monoclinic V₂O₅ (vanadium oxide) (Cc, monoclinic) by ML-DFT (r2SCAN) → electronic permittivity 5.24
CuPd(110) on BeAl2O4(100) (olivine structure) by ML-r2SCAN+rVV10 (remark: this method failed a lab check) → work of separation 1.68 J/m²
RuSb/Ge (110) interface by ML-DFT (r2SCAN) → interface energy 0.42 J/m²
tetragonal intermetallic Rh₂NbIr (P4/mmm, tetragonal) by ML-DFT (r2SCAN) → plasma frequency 5.90 eV
monoclinic Cu₃WO₅ (copper tungsten oxide) (C2/m, monoclinic), (201̄)-oriented surface, from the bulk band edges by ML-DFT (r2SCAN) → ionization potential 5.30 eV
orthorhombic Cs₂Ca₂S₃O₁₂ (P2₁2₁2₁, orthorhombic) by ML-hybrid DFT (HSE06) → estimated band gap 7.38 eV
Ti₅Si₃ (101̄0) (Mn5Si3 type)/Ni (111) interface by ML-r2SCAN+rVV10 (remark: this method failed a lab check) → work of separation 4.54 J/m²
amorphous Nb0.9Zr0.1O2.45 on GaN by ML-r2SCAN with hybrid band edges (remark: a learned potential made the glass; this method failed a lab check) → electron barrier 0.80 eV
junction between GaAs₀.₆₂₅Sb₀.₃₇₅ and In₀.₂₅Al₀.₁₂₅Ga₀.₆₂₅As, pseudomorphic on InP(001) by ML-HSE06 + spin-orbit coupling (remark: this method failed a lab check) → electron barrier from the first layer into the second -0.15 eV
orthorhombic Zr₃PtC (zirconium platinum carbide) (Pnma, orthorhombic) by ML-r2SCAN+rVV10 → estimated band gap 0.00 eV
trigonal Bi₄As₂Se₃ (P3̄m1, trigonal), point defect Alᵢ by an ML model of the study of a defect (r2SCAN+rVV10, against HSE06's band edges) (remark: further charges may be stable) → defect's formation energy in mid-gap, under the growth that favours it 0.06 eV
TaFeNiIr (Pmmm), (011) surface by ML-RPBE → adsorption energy of H by RPBE -0.60 eV
CaAsO4 (C2/m) by ML-hybrid DFT (HSE06) → electronic permittivity 2.75
BiAgSe2 (P2/m), (001) surface by ML-r2SCAN+rVV10 → surface energy 0.39 J/m2
triclinic Bi₃RhN₂₀O₅₆ (P1, triclinic) by ML-hybrid DFT (HSE06) → estimated band gap 2.95 eV
trigonal HfThCrN₃ (hafnium thorium chromium nitride) (P3m1, trigonal), (0001)-oriented surface by ML-DFT (PBEsol) → work function 3.48 eV
tetragonal Mo₃B₂ (molybdenum boride) (P4/mbm, tetragonal), (301)-oriented surface by ML-DFT (r2SCAN) → surface energy 3.15 J/m2
Au(001) on Y2Si2O7(111) (thortveitite structure) by ML-r2SCAN+rVV10 with HSE06 band edges → electron barrier 3.23 eV
hexagonal TaAl₃Ga₂SrO₁₁ (P6₃mc, hexagonal) by ML-DFT (r2SCAN) → static dielectric constant 15.2
junction between Al₀.₈₇₅Ga₀.₁₂₅As₀.₈₁₂₅P₀.₁₈₇₅ and AlAs₀.₆₂₅P₀.₂₅Sb₀.₁₂₅, pseudomorphic on Al₀.₁₂₅Ga₀.₈₇₅P(001) by ML-HSE06 + spin-orbit coupling (remark: this method failed a lab check) → hole barrier from the first layer into the second -0.26 eV
junction between In₀.₂₅Al₀.₇₅P and In₀.₁₈₇₅Al₀.₁₈₇₅Ga₀.₆₂₅As, pseudomorphic on GaAs(001) by ML-HSE06 + spin-orbit coupling (remark: this method failed a lab check) → hole barrier from the first layer into the second -0.80 eV
monoclinic AlSi₂Te₆ (C2/c, monoclinic) by ML-r2SCAN+rVV10 → formation energy -0.13 eV/atom
Cs15Rb5Tl4In4Ge6Pb6 (I41md) by ML-r2SCAN+rVV10 → bulk modulus 13.2 GPa
a-FeCoSiB (atomic ratio Fe:Co:Si:B = 59:17:12:12) by ML-DFT (r2SCAN) (remark: a learned potential made the glass; the modulus is about 15% above a fully relaxed glass's) → Young's modulus 167 GPa